These calculated values have been blurred a little, so none is exact

We ran approximate HSE06 on the Si vacancy beside a Ga atom occupying a Si site in 4H-SiC (remark: Ga_Si–v_Si(-1) can rearrange into a lower defect; Ga_Si–v_Si can rearrange into a lower defect) and found that its ε(-1/-2) − E_V is 1.39 eV.